Surrogate-model predictions

## ScNiBi(110) (F-43m) with an AgInTe<sub>2</sub>(110) (I-42d) overlayer
ML-predicted r2SCAN+rVV10 results
separation work: 1.6 J/m²

## NiAl(110) (Pm-3m) with a Ta<sub>2</sub>Si(211) (I4/mcm) overlayer
ML-predicted r2SCAN+rVV10 results
separation work: 3.82 J/m²

## SiC(110) (F-43m) with a BaZnOS(110) (Cmcm) overlayer
ML-predicted r2SCAN+rVV10 results
separation work: 3.14 J/m²

## DyH<sub>2</sub>(111) (Fm-3m) with a PtSn<sub>2</sub>(110) (Fm-3m) overlayer
ML-predicted r2SCAN+rVV10 results
separation work: 1.61 J/m²

## P21/m hafnium tritelluride (001) on top of R-3 barium hexafluorostannate (01-12)
ML-predicted r2SCAN+rVV10 results
remark: this method failed a lab check: work of separation
separation work: 0.23 J/m²

## P42/mmc PtS(101) on P42/mnm MgF2(100)
ML-predicted r2SCAN+rVV10 results
separation work: 0.48 J/m²

## Ag<sub>2</sub>O(100) (Pn-3m) with a BaMg<sub>2</sub>Bi<sub>2</sub>(10-11) (P-3m1) overlayer
ML-predicted r2SCAN+rVV10 results
separation work: 2.01 J/m²

## VFeSb(100) (F-43m) with a Ru(0001) (P6<sub>3</sub>/mmc) overlayer
ML-predicted r2SCAN+rVV10 results
remark: this method failed a lab check: work of separation
separation work: 3.69 J/m²

## film of Re(0001) on MoB<sub>2</sub>(10−14)
ML-predicted r2SCAN+rVV10 results
remark: this method has passed no lab check, and failed one on pairs that react
ideal work of separation (W<sub>sep</sub>): 4.42 J/m²

## CuAu(110) (P4/mmm) with a TiSe(10-10) (P6<sub>3</sub>/mmc) overlayer
ML-predicted r2SCAN+rVV10 results
separation work: 1.4 J/m²

## Hf<sub>2</sub>Si(211) (I4/mcm) with a Mg(0001) (P6<sub>3</sub>/mmc) overlayer
ML-predicted r2SCAN+rVV10 results
separation work: 2.14 J/m²

## Li<sub>2</sub>AgSb(110) (F-43m) with a TiIr<sub>3</sub>(111) (Pm-3m) overlayer
ML-predicted r2SCAN+rVV10 results
remark: this method failed a lab check: work of separation
separation work: 2.53 J/m²

## Ca(100) (Fm-3m) with a Ti<sub>2</sub>N(111) (P4<sub>2</sub>/mnm) overlayer
ML-predicted r2SCAN+rVV10 results
separation work: 1.81 J/m²

## Ti(10-10) (P6<sub>3</sub>/mmc) with a Cu<sub>2</sub>SnTe<sub>3</sub>(010) (Imm2) overlayer
ML-predicted r2SCAN+rVV10 results
separation work: 2.76 J/m²

## Fm-3m NiSi2(111) on Fm-3m NdTe(100)
ML-predicted r2SCAN+rVV10 results
separation work: 1.56 J/m²

## Ca<sub>3</sub>WO<sub>6</sub>(10-1) (P2<sub>1</sub>/c) with a BaTiO<sub>3</sub>(110) (P4mm) overlayer
ML-predicted r2SCAN+rVV10 results
separation work: 2.3 J/m²

## Bi<sub>2</sub>Te<sub>3</sub>(0001) (R-3m) with a NdTe(100) (Fm-3m) overlayer
ML-predicted r2SCAN+rVV10 results
remark: this method failed a lab check: work of separation
separation work: 0.58 J/m²

## film of Ca(001) on Ta<sub>2</sub>O<sub>5</sub>(110)
ML-predicted r2SCAN+rVV10 results
remark: this method failed a lab check: a work of adhesion's change between two substrates
ideal work of separation (W<sub>sep</sub>): 1.84 J/m²

## LiCl(100) (Fm-3m) with a Mo<sub>3</sub>Si(100) (Pm-3n) overlayer
ML-predicted r2SCAN+rVV10 results
remark: this method failed a lab check: work of separation
separation work: 0.56 J/m²

## film of La(111) on Si-terminated Ti<sub>3</sub>SiC<sub>2</sub>(0001)
ML-predicted r2SCAN+rVV10 results
remark: this method has passed no lab check, and failed one on pairs that react
ideal work of separation (W<sub>sep</sub>): 3.31 J/m²

## LaCu<sub>2</sub>(0001) (P6/mmm) with a TiW(100) (Fd-3m) [bcc (100)] overlayer
ML-predicted r2SCAN+rVV10 results
separation work: 3.69 J/m²

## GaF<sub>3</sub>(0001) (R-3c) with a Cr<sub>2</sub>AlC(0001) (P6<sub>3</sub>/mmc) overlayer
ML-predicted r2SCAN+rVV10 results
remark: this method failed a lab check: work of separation
separation work: 2.11 J/m²

## ScAl<sub>3</sub>(111) (Pm-3m) with a PrB<sub>6</sub>(111) (Pm-3m) overlayer
ML-predicted r2SCAN+rVV10 results
separation work: 2.88 J/m²

## film of TiN(001) on ZnO(11−20)
ML-predicted r2SCAN+rVV10 results
remark: this method failed a lab check: a work of adhesion's change between two substrates
ideal work of separation (W<sub>sep</sub>): 1.12 J/m²

## PdCu<sub>3</sub>(100) (Pm-3m) with an Os(0001) (P6<sub>3</sub>/mmc) overlayer
ML-predicted r2SCAN+rVV10 results
separation work: 4.17 J/m²

## Pt<sub>6</sub>Si<sub>5</sub>(001) (P2<sub>1</sub>/m) with a NbC(100) (Fm-3m) overlayer
ML-predicted r2SCAN+rVV10 results
separation work: 2.3 J/m²

## P4/mmm PdHg(101) on R-3m TlSbTe2(11-20)
ML-predicted r2SCAN+rVV10 results
remark: this method failed a lab check: work of separation
separation work: 0.92 J/m²

## P63/mmc Co(0001) on Fm-3m GeTe(111)
ML-predicted r2SCAN+rVV10 results
remark: this method failed a lab check: work of separation
separation work: 1.43 J/m²

## film of Y(0001) on Mo<sub>2</sub>C(101)
ML-predicted r2SCAN+rVV10 results
remark: this method has passed no lab check, and failed one on pairs that react
ideal work of separation (W<sub>sep</sub>): 3.68 J/m²

## Ta<sub>3</sub>AlC<sub>2</sub>(0001) (P6<sub>3</sub>/mmc) with a V<sub>3</sub>B<sub>4</sub>(001) (Immm) overlayer
ML-predicted r2SCAN+rVV10 results
separation work: 5.13 J/m²

## P63/mmc BaNiO3(10-10) on P63/mmc BaAgSb(0001)
ML-predicted r2SCAN+rVV10 results
separation work: 1.15 J/m²

## SrTa<sub>4</sub>O<sub>11</sub>(10-12) (P6<sub>3</sub>22) with a MoS<sub>2</sub>(0001) (P6<sub>3</sub>/mmc) overlayer
ML-predicted r2SCAN+rVV10 results
separation work: 0.36 J/m²